Properties predicted by machine learning for materials that may not exist (not simulated directly):

At the ML-HSE level, Mg4SnO5 (Cmcm, No. 63) shows an estimated electronic band gap of 2.25 eV.